A fitted model's guesses for materials that may not exist:

Within ML-optB86b-vdW, germanium(II) oxide (GeO) in Cmcm is found to have a predicted band gap E$_{g}$ of 1.03 eV. Within ML-r2SCAN+rVV10, BaSr$_{2}$Dy$_{3}$Ag$_{3}$S$_{9}$ in C2/c is found to have an elastic shear modulus of 30.2 GPa. a Ti$_{2}$AlN(0001) contact on hexagonal Si$_{3}$N$_{4}$(10$\bar{1}$0), coincidence cell 2 was studied in ML-r2SCAN+rVV10 with HSE06 band edges (remark: this method failed a lab check), where its Schottky barrier height for electrons equals 3.07 eV. The (101) surface of TaMo2S6 in Cmcm was studied in ML-r2SCAN+rVV10, where its γ$_{surf}$ equals 0.79 J/m2. Ba3Al2Sn2 in Immm was studied in ML-r2SCAN, where its elastic shear modulus equals 22.1 GPa. amorphous 84Al$_{2}$O$_{3}$–16Ga$_{2}$O$_{3}$ (mol%) was studied in ML-r2SCAN+rVV10 (remark: a learned potential made the glass), where its E-modulus equals 156 GPa. The interchange of one Cr atom and one Y atom in YCrSe$_{3}$ in Pnma (charge: 0) was studied in ML-r2SCAN, where its ΔE for site exchange of a nearby atom pair equals 2.42 eV. amorphous 80SiO$_{2}$–20SrO (mol%) was studied in ML-r2SCAN (remark: a learned potential made the glass), where its low-frequency dielectric constant equals 5.87. Within ML-r2SCAN+rVV10 with HSE06 band edges, Pmmn Ag3Sn(001) on R-3m B6O(0001), fit 3 (remark: this method failed a lab check) is found to have a Schottky barrier height for electrons of 0.39 eV. A Li dopant on a Mg site in orthoenstatite-type magnesium metagermanate (at the defect's most favorable μ limit) was studied in ML-r2SCAN with HSE06 band edges (remark: further charges may be stable), where its formation energy with the Fermi level at midgap equals 0.87 eV. The (001) surface of BaSrSn in Pnma was studied in ML-PBEsol, where its VBM depth below vacuum equals 2.28 eV. Li$_{2}$MgSiS$_{4}$ (1 0 0) in I$\bar{4}$ was studied in ML-r2SCAN, where its γ$_{surf}$ equals 0.67 J/m2. Within ML-r2SCAN, K$_{2}$NiP$_{2}$ (1 1 2) in Cmcm is found to have a γ$_{surf}$ of 0.35 J/m2. Within ML-r2SCAN+rVV10 with HSE06 band edges, a La dopant on a Sr site in ordered Ba$_{1.5}$Sr$_{1.5}$AsN in P6$_{3}$/mmc (remark: further charges may be stable) is found to have a trap level E$_{t}$ − E$_{v}$ (1+/0) of 1.42 eV. La$_{2}$O$_{2}$Se(0001) on top of CuAlS$_{2}$(101) was studied in ML-r2SCAN+rVV10 with HSE06 band edges, where its valence band offset ΔE$_{v}$ (positive if lower in CuAlS$_{2}$) equals -0.06 eV. Migration of the Cd interstitial in CdSb$_{4}$O$_{11}$ in P6$_{3}$22 (ion charge: 2, path: the easiest) was studied in ML-HSE06 on a learned potential's paths, where its activation energy for migration equals 1.26 eV. Within ML-r2SCAN+rVV10, I4/mmm Ba3In2O6(001) on Cmcm YGe(111) (remark: this method failed a lab check) is found to have an interfacial work of separation of 1.37 J/m2. Within ML-r2SCAN, TaOs$_{3}$ (2 1 1) in Pm$\bar{3}$m is found to have a γ$_{surf}$ of 3.20 J/m2. the junction between Ca$_{0.5}$Pb$_{0.5}$HfO$_{3}$ and KTaO$_{3}$ on a (001) KNbO$_{3}$ substrate was studied in an ML model of a dielectric-dependent hybrid + SOC (remark: this method failed a lab check), where its valence band offset ΔE$_{v}$ (positive if lower in KTaO$_{3}$) equals 1.11 eV. a CoSi$_{2}$(111) contact to monolayer GaTe was studied in ML-r2SCAN+rVV10 with HSE06 band edges (remark: this method failed a lab check), where its Schottky barrier height for electrons equals 1.27 eV. CuSe$_{6}$Br$_{2}$ in P$\bar{1}$ was studied in ML-r2SCAN, where its enthalpy of formation equals -0.12 eV per atom. Be$_{3}$Cu$_{3}$PdO$_{8}$ in R$\bar{3}$m was studied in ML-r2SCAN+U, where its electron effective mass m* equals 1.49 m_0. Ca2YMn2C2N4 in P-42m was studied in ML-r2SCAN, where its free-carrier plasma frequency equals 1.78 eV. Within ML-r2SCAN+rVV10, KLaMgCl$_{6}$ in Fmm2 is found to have an effective mass of a hole (m*$_{h}$) of 5.6 m_0. the junction between Al$_{0.1875}$Ga$_{0.8125}$As$_{0.0625}$Sb$_{0.9375}$ and In$_{0.6875}$Al$_{0.3125}$As$_{0.5625}$Sb$_{0.4375}$ on a (001) In$_{0.9375}$Ga$_{0.0625}$As substrate was studied in ML-HSE06 + SOC (remark: this method failed a lab check), where its conduction band offset ΔE$_{c}$ (positive if lower in Al$_{0.1875}$Ga$_{0.8125}$As$_{0.0625}$Sb$_{0.9375}$) equals -0.42 eV. Within ML-PBEsol + SOC, Hf4Mn7Al12Co9Pt7 in Pmm2 is found to have an electrical resistivity at 300 K of 50 μΩ cm. Within ML-r2SCAN, Zr$_{2}$Ni$_{11}$Ag$_{6}$Au$_{5}$ in P$\bar{6}$2m is found to have a free-carrier plasma frequency of 3.23 eV. ordered HgSiSb$_{1.5}$P$_{0.5}$ in C2 (300 K) was studied in ML-r2SCAN+rVV10, where its κ$_{lat}$ without phonon-isotope scattering equals 0.98 W/(m K). Pd$_{6}$CuAu in P4/mmm was studied in ML-r2SCAN, where its free-carrier plasma frequency equals 5.97 eV. YSmFe$_{2}$Rh$_{2}$GeSi$_{3}$ in P4mm was studied in ML-r2SCAN, where its elastic shear modulus equals 74 GPa. Ir(001) on Li2O(111) (antifluorite structure) was studied in ML-r2SCAN+rVV10 (remark: this method failed a lab check), where its interfacial work of separation equals 1.17 J/m2. Within ML-r2SCAN with HSE06's shift, a-GaO$_{0.913}$N$_{0.391}$ (remark: a learned potential made the glass; this method failed a lab check) is found to have a predicted optical band gap (Tauc) of 2.83 eV.